Values estimated by a neural network

Al5FeRh4 (P4/mmm, no. 123) | ML-DFT-r2SCAN | C13: 124 GPa
FeN2NiSr2 (P42/mnm, no. 136) | ML-DFT-r2SCAN | C13: 40 GPa
As2TaWY (I-4m2, no. 119) | ML-DFT-r2SCAN | C13: 87 GPa
Au2Fe2LaMg (P-3m1, no. 164) | ML-DFT-r2SCAN | C13: 56 GPa
Li6N4W (P42/nmc, no. 137) | ML-DFT-r2SCAN | C13: 44 GPa
Be2Co2Cu3 (Pnma, no. 62) | ML-DFT-r2SCAN | C13: 108 GPa
GaMg2Pt4Sn (R-3m, no. 166) | ML-DFT-r2SCAN | C13: 103 GPa
AsCaMg2N (P4/mmm, no. 123) | ML-DFT-r2SCAN | C13: 30 GPa
ErIrNi3Pt7 (C2/c, no. 15) | ML-DFT-r2SCAN | C13: 155 GPa
GdY12 (Imm2) | ML-DFT-r2SCAN | C13: 20 GPa
MgCd10Te2Se6S3 (Cm) | ML-r2SCAN+rVV10 | C13: 41 GPa
Bi3SbS6 (P21/m) | ML-r2SCAN+rVV10 | C13: 23 GPa
AsBiO (I4/mmm, no. 139) | ML-r2SCAN+U | C13: 38 GPa
AuMn2Pd10Zn (P4/mmm, no. 123) | ML-DFT-r2SCAN | C13: 148 GPa
Ca2Ru3Ta (Cmmm, no. 65) | ML-DFT-r2SCAN | C13: 64 GPa
LaRhTi2 (Immm, no. 71) | ML-DFT-r2SCAN | C13: 64 GPa
Ba3C4MgO12 (R-3, no. 148) | ML-DFT-r2SCAN | C13: 43 GPa
Ni3Be2Ge (Cmmm) | ML-DFT-r2SCAN | C13: 167 GPa
Mg3NiPt4 (I4/mmm, no. 139) | ML-DFT-r2SCAN | C13: 126 GPa
Fe3Pt8Ru3Sc3Y3 (P4mm, no. 99) | ML-DFT-r2SCAN | C13: 129 GPa
Ti3CrSe6 (R-3) | ML-DFT-r2SCAN | C13: 27 GPa
AgAu2Rh3Si4 (P-4m2, no. 115) | ML-DFT-r2SCAN | C13: 145 GPa
CoNi4Si5Sm2 (C2, no. 5) | ML-DFT-r2SCAN | C13: 95 GPa
BiInNb3 (R-3m, no. 166) | ML-r2SCAN+rVV10 | C13: 57 GPa
Hf5N9Y6 (R3m, no. 160) | ML-DFT-r2SCAN | C13: 95 GPa
AgFe8Ti3 (R3m, no. 160) | ML-DFT-r2SCAN | C13: 76 GPa
Au2InTi6 (P-62m, no. 189) | ML-DFT-r2SCAN | C13: 93 GPa
Cu7SiSr2 (P-4m2, no. 115) | ML-DFT-r2SCAN | C13: 67 GPa
Tl4GaRhSe2 (P2/m) | ML-DFT-r2SCAN | C13: 26 GPa
B4O7Sn (Pmn21, no. 31) | ML-DFT-r2SCAN | C13: 62 GPa
PbTe2Y (C2/m, no. 12) | ML-r2SCAN+rVV10 | C13: 26 GPa
CaSc2Sb2 (P4/nmm) | ML-DFT-r2SCAN | C13: 34 GPa